Estimates, from a fitted model

For each compound: ML-estimated polycrystalline Young's modulus [GPa]; ML-estimated volume per atom V₀ [Å³ per atom]
Hf0.6Nb0.4B2 (P6/mmm), 554 9.43
Cr4Se3, 88 16.83
Sr8Mn2FeO8, 101 18.28
Nb0.18Ti0.82Se2, 58 21.6
Mo2C0.99N0.01, 368 12.23
Ir0.35Sn0.65O2, 228 11.57
Hf0.4Nb0.6B2, 541 9.21
Fe0.05Sb0.95, 68 28.7
O4H5N3I2, 16.3 13.62
Ca2ZrTiN4, 175 13.69
Ta0.54Fe0.3Ga0.016Al0.144, 250 15.21
Nb3PdC, 234 14.75
ZrTa4N5 (Fm-3m), 425 10.72
TaCrSe2O10, 84 13.59
Hf0.6W0.4C, 474 11.40
LaAl0.17Ni4.83, 162 14.40
TaEuAl, 98 23.0
SnSi3Te4 (R3m), 40.2 28.3
GeNiGa, 134 14.56
Ti0.96Sb0.04B2, 549 8.72
Er2Mo4Rh3O3, 189 14.28
Hf0.26Ta0.74C0.94, 499 11.31
Mg2.99Y0.01Sb1.57Bi0.43 (P-3m1), 38.9 26.5
ZrMnHfCrNbC5, 364 10.90